Learned estimates of DFT results for known or invented materials

Calculations on Re (0001) on top of WO₂ (111) with ML-r²SCAN+rVV10 (remark: this method failed a lab check) yield a W_sep of 2.43 J m-2. Calculations on a Te-site vacancy in orthorhombic potassium rubidium telluride KRbTe [Pnma] with ML-r²SCAN+rVV10 with HSE06 band edges (remark: further charges may be stable) yield a (+/0) thermodynamic transition level above the valence band edge of 2.16 eV. Calculations on monoclinic RuSn₄ intermetallic [P2₁/c] with ML-r²SCAN+rVV10 yield a K0 of 78 GPa. Calculations on the amorphous Ge₂B₂O₇/Si interface with ML-r²SCAN with hybrid band edges (remark: a learned potential made the glass; this method failed a lab check) yield a conduction band discontinuity (Ge₂B₂O₇ relative to Si) of 1.92 eV. With ML-DFT-r2SCAN, we obtain for Sr2CaZnO [P-421m] a ħω_p of 2.78 eV. With ML-DFT-r2SCAN, we obtain for K2Na5Ca3Te5F15 [P1] an optical dielectric constant of 3.51. Calculations on the (111) surface of Na6CaI8 [Fm-3m] with ML-r²SCAN+rVV10 yield an E_surf of 0.27 J m-2. Calculations on hexagonal ScMgThIn intermetallic [P6₃/m] with ML-DFT-r2SCAN yield a predicted energy gap of 0.00 eV. With ML-r²SCAN+rVV10, we obtain for a neutral Se-site vacancy in trigonal Hg4 S3 Se1 [P3₁21] (Se-rich) an energy of formation of 1.51 eV. Calculations on GeTeSe glass (atomic ratio Ge:Te:Se = 23:13:64) with ML-r²SCAN+D3 (remark: a learned potential made the glass) yield a per-atom formation energy of -0.10 eV/atom. Calculations on a (11-22) slab of hexagonal barium titanium oxide BaTiO₃ [P6₃/mmc] with ML-r²SCAN+rVV10 yield an E_surf of 1.35 J m-2. With ML-HSE06 with spin–orbit coupling, we obtain for In0.125Ga0.875As0.625Sb0.375/AlSb on GaSb(001) (remark: this method failed a lab check) a conduction band step from In₀.₁₂₅Ga₀.₈₇₅As₀.₆₂₅Sb₀.₃₇₅ to AlSb of 1.05 eV. With ML-HSE06 with spin–orbit coupling, we obtain for MgS0.875Te0.125/Zn0.8125Cd0.1875Se0.5625Te0.4375 on InP(110) (remark: this method failed a lab check) a valence band step from Zn₀.₈₁₂₅Cd₀.₁₈₇₅Se₀.₅₆₂₅Te₀.₄₃₇₅ to MgS₀.₈₇₅Te₀.₁₂₅ of -1.09 eV. With ML-r²SCAN+rVV10 with HSE06 band edges, we obtain for a Pd (110)/GaPO₄ (0001) Schottky contact (remark: this method failed a lab check) a Schottky barrier to the conduction band of 3.01 eV. With ML-r²SCAN+rVV10, we obtain for rhombohedral Hf1 O1 Ru2 Sb2 Se1 [R-3m] a ħω_p of 2.47 eV. With ML-DFT-r2SCAN, we obtain for a (001) slab of tetragonal erbium rhodium boride ErRh₄B₄ [P4₂/nmc] a work function φ of 3.59 eV.